Machine-learning estimates for materials that may not exist:

LiRb2CsO2 (space group Pnnm, No. 58); ML-r2SCAN+rVV10 and r2SCAN; αe: 2.8
YSiTe3 (space group P-31m, No. 162); ML-r2SCAN+rVV10 and r2SCAN; h⁺ polaron binding energy: 17 meV
NiZnSrBaO4 (space group P2, No. 3); ML-r2SCAN with spin–orbit coupling; r2SCAN Eg w/ SOC: 1.4 eV
AgAsS (space group Pnma); ML-r²SCAN; hole eff. mass (c direction): 0.7 m0
Mn9Co10Ge4W7 (space group P4/mmm); ML-r²SCAN; elastic constant C13: 152 GPa
La2GaSi3 (space group Fmmm); ML-r²SCAN; ħω_p (intraband, unscreened): 4.4 eV
Sn64Pt (space group R-3m, No. 166); ML-r²SCAN; N(EF): 0.18 per eV per atom
Sr3Nb2As4 (space group C2/c); ML-r²SCAN; Poisson ratio (ν): 0.29
IrInSi (space group Cmce, No. 64); ML-r²SCAN; imaginary part of the interband dielectric function at 5 eV: 11
K3Ho3GeTe2S6 (space group Cm); ML-r2SCAN+rVV10; volumetric mass density: 4.5 g cm⁻³
ZnAl2C8N8 (space group Fdd2); ML-r2SCAN+rVV10; bulk modulus B: 22 GPa
Sr3LaZnRuO8 (space group Amm2); ML-r2SCAN shifted to the HSE06 gap; predicted optical absorption onset relative to Eg: 0.12 eV
TcPd2Ti (space group Pmma, No. 51); ML-r²SCAN; modulus of elasticity in tension: 210 GPa
Lu2Pb3O6 (space group R-3c, No. 167); ML-r2SCAN shifted to the HSE06 gap; real part of the refractive index at 589 nm with the electric field perpendicular to c: 2.4
In2PbBr2Cl2 (space group C2/m, No. 12); ML-r2SCAN+rVV10 shifted to the HSE06 gap; optical birefringence at 589 nm: 0.3
Mn2Si3O8 (space group C2/m, No. 12); ML-r2SCAN+U; F_vib including zero-point energy at 100 K: 89 meV/atom
Pd8LaBaB2 (space group P6/mmm, No. 191); ML-r²SCAN; imaginary part of the interband dielectric function at 3 eV: 12
CuK3B5O10 (space group P21, No. 4); ML-r²SCAN; r²SCAN bandgap excluding SOC: 1.9 eV
W3Zr3Li4N2O11 (space group P4/nmm, No. 129); ML-r2SCAN shifted to the HSE06 gap; absorption threshold for vertical transitions at α = 1 μm⁻¹: 1.8 eV
BaAgNaBr4 (space group Imma, No. 74); ML-r2SCAN+rVV10; predicted Eg^dir: 3.5 eV
rubidium copper trichloride (space group P63/mmc, No. 194); ML-r2SCAN+rVV10; Fermi-surface rms average of vF: 2.2 ×10⁵ m/s
C20H20Cl4CuN14 (space group P-1, No. 2); ML-r2SCAN+rVV10; electron effective mass mn* (density of states): 11 m0
Ga3IrRu3Si2 (space group I4mm, No. 107); ML-r²SCAN; imaginary part of the interband dielectric function at 1 eV: 13
Co7U4Si5 (space group I4/mmm, No. 139); ML-r²SCAN; volume-normalised absorption cross-section of a small spherical particle in water over 400–700 nm: 12 μm²/μm³